ML-DFT-r2SCAN gives a TaW gate electrode on amorphous Al2O3 (remark: a learned potential made the glass) a rigid work of separation of 2.9 J m-2.
ML-DFT-r2SCAN predicts that an Ag3Nb gate electrode on amorphous HfSiO4 (remark: a learned potential made the glass) has a rigid work of separation of 0.4 J m-2.
ML-DFT-r2SCAN predicts that a crystalline Ta3Cd gate electrode on amorphous ZrO2 (remark: a learned potential made the glass) has a rigid work of separation of 3.2 J m-2.
ML-DFT-r2SCAN gives a LaNi gate electrode on amorphous Al2O3, with 4.5 interfacial O atoms per nm² (remark: a learned potential made the glass) a rigid work of separation of 2.8 J m-2.
ML-DFT-r2SCAN predicts that crystalline FeTiC2 on amorphous HfO2 (remark: a learned potential made the glass) has a rigid work of separation of 1.6 J m-2.
ML-DFT-r2SCAN gives AuNb on amorphous HfO2 (remark: a learned potential made the glass) a rigid work of separation of 1.4 J m-2.
ML-DFT-r2SCAN predicts that Zn3Ir on amorphous Al2O3 (remark: a learned potential made the glass) has a rigid work of separation of 1.1 J m-2.
ML-DFT-r2SCAN gives a NbSn gate electrode on amorphous Al2O3 (remark: a learned potential made the glass) a rigid work of separation of 0.4 J m-2.
ML-DFT-r2SCAN predicts that a Mg3Be gate electrode on amorphous ZrO2 (remark: a learned potential made the glass) has a rigid work of separation of 2.1 J m-2.
ML-DFT-r2SCAN gives a largely disordered AgOs gate electrode on amorphous HfO2 (remark: a learned potential made the glass) a rigid work of separation of 1.1 J m-2.
ML-DFT-r2SCAN gives a Co3Ca gate electrode on amorphous HfO2 (remark: a learned potential made the glass) a rigid work of separation of 2.5 J m-2.
ML-DFT-r2SCAN gives a V3Zr gate electrode on amorphous ZrO2 (remark: a learned potential made the glass) a rigid work of separation of 4.1 J m-2.
ML-DFT-r2SCAN predicts that a Fe3Si gate electrode on amorphous HfO2 (remark: a learned potential made the glass) has a rigid work of separation of 1.8 J m-2.
ML-DFT-r2SCAN gives a SiNi gate electrode on amorphous ZrO2 (remark: a learned potential made the glass) a rigid work of separation of 1.6 J m-2.
ML-DFT-r2SCAN predicts that a largely disordered Hf3Ba gate electrode on amorphous Al2O3, with 7 interfacial O atoms per nm² (remark: a learned potential made the glass) has a rigid work of separation of 2.5 J m-2.
ML-DFT-r2SCAN gives Nb3Pt on amorphous HfSiO4 with 4.5 O/nm² between them (remark: a learned potential made the glass) a rigid work of separation of 2.0 J m-2.